Machine-learning estimates, not calculations

FeB-type ZrGe(110)/cubic Na2S(110) interface
functional: ML-estimated r²SCAN+rVV10
remark: this method failed a lab check: work of separation
separation work: 0.92 J m-2

hexagonal Mg(0001)/hexagonal NiAs(10-11) interface
functional: ML-estimated r²SCAN+rVV10
separation work: 1.99 J m-2

tetragonal PbTiO3(100)/monoclinic NdS2(100) interface
functional: ML-estimated r²SCAN+rVV10
separation work: 1.6 J m-2

Fm-3m PbTe(111) on R-3m RbHoS2(10-14)
functional: ML-estimated r²SCAN+rVV10
separation work: 0.42 J m-2

Im-3m Ta(110) on Fm-3m CrN(100)
functional: ML-estimated r²SCAN+rVV10
remark: this method failed a lab check: work of separation
separation work: 2.62 J m-2

R-3 BaSnF6(10-10) on F-43m BN(110)
functional: ML-estimated r²SCAN+rVV10
separation work: 0.95 J m-2

bcc V(110)/tetragonal LaOCl(001) interface
functional: ML-estimated r²SCAN+rVV10
remark: this method failed a lab check: work of separation
separation work: 0.88 J m-2

R-3 CaPdF6(01-12) on Fm-3m LiF(100)
functional: ML-estimated r²SCAN+rVV10
separation work: 0.2 J m-2